ML-r²SCAN predicts that a-SiO2/GeO_x/a-HfO2 (3.6×10¹⁴ Ge atoms/cm² in the interlayer) (remark: a learned potential made the glass; this method failed a lab check; the HfO2 is largely crystalline) has a Vth shift of -0.06 V. ML-HSE06 gives substitutional F on the S site (F_S) in BiGa2S4 in P4/nnc, tetragonal (remark: further charges may be stable) a (1+/0) CTL above the VBM of 2.1 eV. ML-r²SCAN predicts that Hf4Zr2CuSb2 in Cm, monoclinic has a resistivity ρ at 300 K of 62 uOhm cm. ML-r²SCAN gives Sc2PtAg in P21/m a Drude plasma energy ħΩ_p of 3.7 eV. ML-r²SCAN gives amorphous SiO2/HfO2 with a mixed-oxide dipole layer (50% Pb, 50% Zr) (remark: a learned potential made the glass; this method failed a lab check; the HfO2 is largely crystalline) a Vth shift of -0.53 V. ML-r²SCAN predicts that Zr3H2S2 in I41/acd, tetragonal has a shear modulus μ of 49 GPa. ML-r2SCAN+rVV10 with HSE06 band edges predicts that the cubic LaH2(111)/trigonal Te(10-10) contact (remark: this method failed a lab check) has an electron injection barrier of 0.3 eV. ML-HSE06 gives BaCdBi in I4/mmm, tetragonal a predicted Eg of 0.0 eV.